Properties predicted by machine learning for known or invented materials:

| formula | symmetry | theory | bulk modulus B0 [GPa] |
|---|---|---|---|
| Sc3Sb2 | Pnma | ML-r²SCAN | 75 |
| Zn4V2O9 | P-3c1, trigonal | ML-r²SCAN | 174 |